Neural-network predictions for known or invented materials (not calculations).

We ran ML-r2SCAN+rVV10 on Ba$_{6}$Mg$_{2}$Zr$_{3}$CdSe$_{15}$ (P-1) (T = 300 K) and found that its κ$_{lat}$ without phonon-isotope scattering is 0.83 W/(m·K).

When K$_{3}$Bi$_{5}$Cu$_{2}$S$_{10}$ (P-3) (T = 300 K) is calculated with ML-r2SCAN+rVV10, the κ$_{lat}$ without phonon-isotope scattering is 0.85 W/(m·K).

When ordered inverse spinel dizinc stannate (P4$_{1}$22) (temperature: 300) is calculated with ML-r²SCAN, the direction-averaged phonon thermal conductivity of the isotopically pure crystal at 300 K from the Boltzmann transport equation with r2SCAN is 10.1 W/(m·K).

When SrMg8Cd7O16 (C2/c) (at 300 K) is calculated with ML-r²SCAN, the κ$_{lat}$ without phonon-isotope scattering is 4.6 W/(m·K).

We ran ML-r2SCAN+rVV10 on ZnSnSbP (Cc) (T = 300 K) and found that its κ$_{lat}$ without phonon-isotope scattering is 15.1 W/(m·K).

We ran ML-r²SCAN on Cu$_{2}$MgIn$_{2}$S$_{5}$ (Cm) and found that its direction-averaged phonon thermal conductivity of the isotopically pure crystal at 300 K from the Boltzmann transport equation with r2SCAN is 5.9 W/(m·K).

We ran ML-r2SCAN+rVV10 on Sr$_{4}$ScPd$_{3}$AuS$_{9}$ (Cm) and found that its direction-averaged phonon thermal conductivity of the isotopically pure crystal at 300 K from the Boltzmann transport equation with r2SCAN is 0.90 W/(m·K).

When TlScN$_{2}$ (R-3m) (temperature: 300) is calculated with ML-r²SCAN, the direction-averaged phonon thermal conductivity of the isotopically pure crystal at 300 K from the Boltzmann transport equation with r2SCAN is 8.7 W/(m·K).

We ran ML-r2SCAN+rVV10 on Ag$_{2}$MgGeTe$_{4}$ (I-42m) (T = 300 K) and found that its κ$_{lat}$ without phonon-isotope scattering is 1.00 W/(m·K).

When Li8TiS6 (P63cm) (at 300 K) is calculated with ML-r²SCAN, the κ$_{lat}$ without phonon-isotope scattering is 3.7 W/(m·K).

When KDySe$_{2}$ (R-3m) is calculated with ML-r²SCAN, the direction-averaged phonon thermal conductivity of the isotopically pure crystal at 300 K from the Boltzmann transport equation with r2SCAN is 4.0 W/(m·K).

When Rb$_{5}$AgP$_{2}$ (R-3m) (temperature: 300) is calculated with ML-r2SCAN+rVV10, the direction-averaged phonon thermal conductivity of the isotopically pure crystal at 300 K from the Boltzmann transport equation with r2SCAN is 0.61 W/(m·K).

When NaPt2Au2S10 (P2/c) (at 300 K) is calculated with ML-r²SCAN, the κ$_{lat}$ without phonon-isotope scattering is 2.13 W/(m·K).

We ran ML-r²SCAN on lithium metatitanate (Cmc2$_{1}$) and found that its direction-averaged phonon thermal conductivity of the isotopically pure crystal at 300 K from the Boltzmann transport equation with r2SCAN is 11.5 W/(m·K).

We ran ML-r2SCAN+rVV10 on Fe2SBr2 (Fmm2) and found that its direction-averaged phonon thermal conductivity of the isotopically pure crystal at 300 K from the Boltzmann transport equation with r2SCAN is 1.94 W/(m·K).

When ScAl2In4Ag3Se12 (Cmc21) (at 300 K) is calculated with ML-r2SCAN+rVV10, the κ$_{lat}$ without phonon-isotope scattering is 0.64 W/(m·K).

When Cd5TeS4 (I-4m2) (at 300 K) is calculated with ML-r2SCAN+rVV10, the κ$_{lat}$ without phonon-isotope scattering is 3.5 W/(m·K).

We ran ML-r²SCAN on Ca$_{4}$CdO$_{5}$ (I4/m) (temperature: 300) and found that its direction-averaged phonon thermal conductivity of the isotopically pure crystal at 300 K from the Boltzmann transport equation with r2SCAN is 9.7 W/(m·K).

When Ca$_{2}$La$_{2}$O$_{5}$ (C2/m) (temperature: 300) is calculated with ML-r²SCAN, the direction-averaged phonon thermal conductivity of the isotopically pure crystal at 300 K from the Boltzmann transport equation with r2SCAN is 3.8 W/(m·K).

When CsS$_{2}$O$_{6}$ (R-3m) (T = 300 K) is calculated with ML-r²SCAN, the κ$_{lat}$ without phonon-isotope scattering is 0.59 W/(m·K).

We ran ML-r²SCAN on Mg$_{4}$TeSe$_{2}$S (R3m) (temperature: 300) and found that its direction-averaged phonon thermal conductivity of the isotopically pure crystal at 300 K from the Boltzmann transport equation with r2SCAN is 11.2 W/(m·K).

We ran ML-r2SCAN+rVV10 on C23H12OS2 (C2) (at 300 K) and found that its κ$_{lat}$ without phonon-isotope scattering is 1.94 W/(m·K).

When CsKMgH$_{4}$ (Cmcm) (temperature: 300) is calculated with ML-r²SCAN, the direction-averaged phonon thermal conductivity of the isotopically pure crystal at 300 K from the Boltzmann transport equation with r2SCAN is 3.3 W/(m·K).

We ran ML-r²SCAN on Cs$_{2}$SmCr$_{2}$ReN$_{8}$ (P-1) and found that its direction-averaged phonon thermal conductivity of the isotopically pure crystal at 300 K from the Boltzmann transport equation with r2SCAN is 1.71 W/(m·K).

When ZnAl$_{4}$P$_{4}$S (P3m1) (T = 300 K) is calculated with ML-r2SCAN+rVV10, the κ$_{lat}$ without phonon-isotope scattering is 24.2 W/(m·K).

We ran ML-r²SCAN on magnesium orthogermanate (P2$_{1}$/c) (temperature: 300) and found that its direction-averaged phonon thermal conductivity of the isotopically pure crystal at 300 K from the Boltzmann transport equation with r2SCAN is 6.2 W/(m·K).

We ran ML-r2SCAN+U on Fe$_{2}$MoO$_{6}$ (P6$_{3}$/mmc) (T = 300 K) and found that its κ$_{lat}$ without phonon-isotope scattering is 4.9 W/(m·K).

We ran ML-r²SCAN on SrMg6Ge2As2 (I4/mmm) (temperature: 300) and found that its direction-averaged phonon thermal conductivity of the isotopically pure crystal at 300 K from the Boltzmann transport equation with r2SCAN is 2.81 W/(m·K).

When K4B10O15(OH)4 (C2/c) (at 300 K) is calculated with ML-r2SCAN+U, the κ$_{lat}$ without phonon-isotope scattering is 1.25 W/(m·K).

We ran ML-r²SCAN on Na2MoO4 (Fd-3m) (at 300 K) and found that its κ$_{lat}$ without phonon-isotope scattering is 2.94 W/(m·K).

When Cs$_{2}$Rb$_{4}$Cd$_{3}$Te$_{4}$S$_{2}$ (P-1) (T = 300 K) is calculated with ML-r2SCAN+rVV10, the κ$_{lat}$ without phonon-isotope scattering is 0.34 W/(m·K).

When VZnGa6Co3O15 (Fd-3m) (at 300 K) is calculated with ML-r2SCAN+U, the κ$_{lat}$ without phonon-isotope scattering is 10.8 W/(m·K).